## alpha-Cr, isolated Ca solute atom
ML-DFT (r2SCAN) results
impurity solution energy relative to its pure element: 3.74 eV

## NdP5O14 (Pmna)
ML-DFT (r2SCAN) results
electron effective mass: 0.58 mₑ

## CrOBr(101) (Pmmn)
ML-r²SCAN+U+rVV10 results
surface energy per unit area: 0.60 J m-2

## Zn₂Ge₂SbP₃ (C2), vacancy on the zinc sublattice
ML-DD-RSH-CAM results
remark: further charges may be stable
transition level ε(+/0) measured from the VBM: 0.19 eV